According to ML-HSE06, InO8P2Ta (space group C2/m, monoclinic) has a predicted bandgap energy of 3.70 eV.
At the ML-DD-r²SCANH with spin-orbit coupling level, ordered Zn0.2Cd0.8Te (space group I-4, tetragonal) shows a predicted bandgap energy of 1.69 eV.
At the ML-HSE06 level, GdSn22TaO48 (space group P-4) shows a predicted bandgap energy of 3.06 eV.
At the ML-HSE06 level, Ge4B12O13 (space group P-3m1) shows a predicted bandgap energy of 2.59 eV.
According to ML-DD-r²SCANH with spin-orbit coupling, MoO8WZr (space group C2, monoclinic) has a predicted bandgap energy of 4.91 eV.
According to ML-HSE06, NiPPt5 (space group P4/mmm, tetragonal) has a predicted bandgap energy of 0.00 eV.
According to ML-HSE06, CoSe4Ti (space group P2/m, monoclinic) has a predicted bandgap energy of 0.00 eV.
At the ML-HSE06 level, AsBi3In4O13 (space group R3, rhombohedral) shows a predicted bandgap energy of 3.74 eV.
According to ML-HSE06, BiCs2Na (space group P6_3/mmc, hexagonal) has a predicted bandgap energy of 0.49 eV.
At the ML-HSE06 level, CoCs5O2Te (space group P2_1, monoclinic) shows a predicted bandgap energy of 2.01 eV.
At the ML-HSE06 level, AlBP2 (space group Pmc2_1, orthorhombic) shows a predicted bandgap energy of 1.53 eV.
According to ML-HSE06, Cs2CeScS4 (space group P2/m) has a predicted bandgap energy of 2.32 eV.
According to ML-G0W0 with spin-orbit coupling, Ag2DyF20In4Y (space group P-1, triclinic) (remark: 4f levels left out) has a predicted bandgap energy of 5.39 eV.
At the ML-HSE06 level, FeIO6Pb (space group P312, trigonal) shows a predicted bandgap energy of 2.72 eV.
According to ML-HSE06, Bi16O56Sn15W (space group P-1, triclinic) has a predicted bandgap energy of 1.17 eV.
At the ML-HSE06 level, Ba2Ga3SiBO10 (space group Cmc21) shows a predicted bandgap energy of 5.43 eV.
According to ML-HSE06, ordered Rb0.5K0.5S (space group Cmcm, orthorhombic) has a predicted bandgap energy of 2.64 eV.
According to an ML model of an optimally tuned hybrid with spin-orbit coupling, HgSe4SnTl2 (space group I-42m, tetragonal) has a predicted bandgap energy of 1.17 eV.
According to ML-HSEsol, C5Cu3Ga2K5O15 (space group C2, monoclinic) has a predicted bandgap energy of 3.80 eV.
At the ML-HSE06 level, NaSbSeTe (space group R3m, rhombohedral) shows a predicted bandgap energy of 1.27 eV.
At the ML-HSE06 with spin-orbit coupling level, CdMg5O4SrTe3 (space group P-1, triclinic) shows a predicted bandgap energy of 2.15 eV.
According to ML-HSE06, Mn3SSe2 (space group Cc, monoclinic) has a predicted bandgap energy of 3.03 eV.
According to ML-GW (G0W0@r²SCAN), MgP2 (space group Cmce, orthorhombic) has a predicted bandgap energy of 1.65 eV.
At the ML-GW (G0W0@r²SCAN) level, ordered Rb3PTe0.5Se1.5S2 (space group P2_1/m, monoclinic) shows a predicted bandgap energy of 3.74 eV.